Crystal	Symmetry	Functional	m*_DOS,h [m_0]
monoclinic La2S3O12	C2/c, no. 15	ML-r²SCAN	12.8
orthorhombic titanium copper tantalum oxide Ti2CuTaO8	Cmmm, no. 65	ML-r²SCAN+U	2.34
hexagonal Rb2SiF6	P63mc, no. 186	ML-r²SCAN	29.6
rhombohedral rubidium potassium chloride Rb3K5Cl8	R-3m, no. 166	ML-r²SCAN+rVV10	7.7
monoclinic cerium aluminum niobium oxide Ce2AlNbO6	P21/c, no. 14	ML-r²SCAN+U	10.5
monoclinic HfAlO3F	Pc, no. 7	ML-r²SCAN	5.4
monoclinic ZrBaSiAs2O10	C2/m, no. 12	ML-r²SCAN	5.9
RbK2P	Fm-3m	ML-r²SCAN+rVV10	8.5
orthorhombic beryllium zirconium fluoride BeZrF6	Pnma, no. 62	ML-r²SCAN	13.5
KNO3	R3m	ML-r²SCAN	6.3
SiPH27C19O6	Pna21	ML-r²SCAN+rVV10	10.5
monoclinic ZrBr2Cl2	P2/c, no. 13	ML-r²SCAN+rVV10	5.2
monoclinic InCe2GeO6	P21/c, no. 14	ML-r²SCAN+U	17.9
triclinic Fe5VTa6O24	P1, no. 1	ML-r²SCAN+U	11.6
tetragonal ZnMg3ON2	P4/mmm, no. 123	ML-r²SCAN	1.77
monoclinic Sr2GeP2	P21/c, no. 14	ML-r²SCAN	1.44
trigonal silver magnesium aluminum fluoride AgMgAlF6	P-31c, no. 163	ML-r²SCAN	17.4
triclinic C15H17F2NO	P-1, no. 2	ML-r²SCAN+rVV10	10.9
triclinic Ru4ZnLaLi3RaO15	P-1, no. 2	ML-r²SCAN	7.1
triclinic C4H10N4K2O7	P-1, no. 2	ML-r²SCAN+rVV10	13.0
Cu4HfSe4	P21212	ML-r²SCAN	3.37
rhombohedral KClF2	R-3m, no. 166	ML-r²SCAN	8.6
monoclinic Nd12H12C4SO5	C2/m, no. 12	ML-r²SCAN+rVV10	3.54
triclinic P4N3I2	P-1, no. 2	ML-r²SCAN+rVV10	3.64
trigonal yttrium mercury iodide Y2HgI6	P-31m, no. 162	ML-r²SCAN+rVV10	1.28
orthorhombic sodium cesium chloride Na4CsCl5	Immm, no. 71	ML-r²SCAN	5.0
RbOsBr6	R-3m	ML-r²SCAN+rVV10	3.24
monoclinic Al3PaAc9RbCs2Se22	P2/m, no. 10	ML-r²SCAN+rVV10	3.68
orthorhombic LuGdRbCsO4	Pmma, no. 51	ML-r²SCAN+rVV10	5.1
rhombohedral TaGa6Sr6LiO18	R-3, no. 148	ML-r²SCAN	12.2
monoclinic barium gallium tantalum oxide BaGaTaO5	C2/c, no. 15	ML-r²SCAN	5.8
CsK7Cu4H16O16	P1	ML-r²SCAN	13.7